| Compound | Space group | Case | Theory | Remark | Result |
|---|---|---|---|---|---|
| film of FeSe2 (101) on ScSb (100) | - | - | ML-r2SCAN+rVV10 | this method failed a lab check | work per unit area to separate the interface into two free surfaces 0.89 J/m2 |
| CaS (100) contacted by Hf3Te2 (001), coincidence cell 2 | - | - | ML-r2SCAN+rVV10 with HSE06 band edges | this method failed a lab check | Schottky barrier Φn 2.19 eV |
| In0.9375Ga0.0625As0.875P0.125/Al0.375In0.625P heterojunction, (110) orientation, at the in-plane lattice constant of InP | - | - | ML-HSE06 + SOC | this method failed a lab check | valence band offset ΔEv (positive if lower in In0.625Al0.375P) 0.62 eV |
| monoclinic ordered Ge0.5Si0.5As | P2/m, #10 | - | ML-r²SCAN | without LO-TO splitting | highest phonon wavenumber at q = 0 (without LO–TO splitting) 452 cm⁻¹ |
| a-SiO2–Ta2O5–Sc2O3 (73.4 mol% SiO2, 19 mol% Ta2O5, 7.6 mol% Sc2O3) | - | - | an ML model of a learned potential | - | mass density ρm 3.85 g cm⁻³ |
| monoclinic thallium zinc phosphate (TlZnPO4) | P2_1, #4 | - | ML-r²SCAN | without LO-TO splitting | highest phonon wavenumber at q = 0 (without LO–TO splitting) 1104 cm⁻¹ |
| a-HfO2–Al2O3–ZrO2 (43.6 mol% HfO2, 21.2 mol% Al2O3, 35.2 mol% ZrO2) | - | - | ML-r2SCAN+rVV10 | a learned potential made the glass | Young modulus 148 GPa |
| a-Mg53C31N16 (at.%, mass density 1.539 g cm⁻³) | - | - | ML-r2SCAN+rVV10 | a learned potential made the glass | Young modulus 56 GPa |
| monoclinic Lu2B3O8 | C2/m, #12 | - | ML-r²SCAN | - | bulk modulus B0 163 GPa |
| InS (100)/ZrSe3 (001) interface | - | - | ML-r2SCAN+rVV10 with HSE06 band edges | - | valence band offset ΔEv (positive if lower in ZrSe3) -1.27 eV |
| trigonal CaLi4Na6P22 | P-3m1, #164 | - | ML-r²SCAN | - | average LTC at room temperature excluding isotope scattering, from r2SCAN Boltzmann transport calculations 0.72 W/(m K) |
| HfFePt2 | P4/mmm | - | ML-r²SCAN | - | ħω_p 3.96 eV |
| orthorhombic RhCrSi | Pnma, #62 | - | ML-r²SCAN | - | bulk modulus B0 170 GPa |
| NiPd2Sn3 | P63/mmc | - | ML-r²SCAN | - | G 43.0 GPa |
| monoclinic SnCd3ZrK2I6Br6 | C2/m, #12 | - | ML-r2SCAN+rVV10 | - | predicted bandgap 1.13 eV |
| Ti3Ag on ZrO2, interfacial oxygen 4.5 nm⁻² | - | - | ML-r²SCAN | a learned potential made the glass | work of separation with slabs frozen at the interface geometry 3.91 J/m2 |
| 1L-SnS2 supported on Zn (10-10) | - | - | ML-r2SCAN+rVV10 with HSE06 band edges | this method failed a lab check | Schottky barrier Φn 0.18 eV |
| interface between Hf2Pd and InGaAs2 (001) | - | - | ML-r2SCAN with HSE06 band edges | this method failed a lab check | Schottky barrier Φn -0.16 eV |
| monoclinic InPt6Rh | C2/m, #12 | - | ML-r²SCAN | - | ħω_p 3.89 eV |
| PbGe0.75Zr0.25O3/AgSbO3 heterojunction, (001) orientation, at the in-plane lattice constant of LaGaO3 | - | - | an ML model of a dielectric-dependent hybrid + SOC | this method failed a lab check | valence band offset ΔEv (positive if lower in AgSbO3) 0.11 eV |
| monoclinic Cd3Te2S | Cc, #9 | tellurium on the cadmium site (TeCd), optimal growth conditions for forming the defect | ML-r2SCAN+rVV10 with HSE06 band edges | further charges may be stable | E_form (EF at midgap) 1.65 eV |
| Ir (111) on a HfSiO4 (100) substrate | - | - | ML-r2SCAN+rVV10 with HSE06 band edges | - | Schottky barrier Φn 3.27 eV |
| TaZr on amorphous Al2O3 with 2 O/nm² between them | - | - | ML-r²SCAN | a learned potential made the glass | work of separation with slabs frozen at the interface geometry 3.20 J/m2 |
| tetragonal strontium orthogermanate (Sr2GeO4) | I4/mmm, #139 | (001) slab | ML-r2SCAN+rVV10 | - | surface formation energy 0.86 J/m2 |
| rhombohedral RbSbS2 | R-3m, #166 | - | ML-r2SCAN and r2SCAN+rVV10 | - | electronic part of the relative permittivity (εel) 7.53 |
| SiS2 (110) contacted by Nb2Se (001) | - | - | ML-r2SCAN+rVV10 with HSE06 band edges | this method failed a lab check | Schottky barrier Φn 0.60 eV |
| orthorhombic ordered Sr3In1.5Ga0.5Pt2 | Amm2, #38 | - | ML-r²SCAN | - | bulk modulus B0 48.2 GPa |
| tetragonal Na3N2(100) surface | P-42_1m, #113 | - | ML-r²SCAN | - | vacuum work function 2.35 eV |
| rhombohedral Mg2TlSbO6 | R-3, #148 | - | ML-r²SCAN | - | electronic part of the relative permittivity (εel) 4.17 |
| PtInF6 | C2/m | (40-1) surface | ML-r²SCAN | - | surface formation energy 0.37 J/m2 |
| cubic TaOs7C8 | Fm-3m, #225 | carbon vacancy migration, path: the easiest | ML-r2SCAN on a learned potential's paths | - | migration energy 3.13 eV |
| Al0.875In0.125P/Ge heterojunction, (001) orientation, at the in-plane lattice constant of GaAs | - | - | ML-HSE06 + SOC | this method failed a lab check | conduction band offset ΔEc (positive if lower in In0.125Al0.875P) 0.27 eV |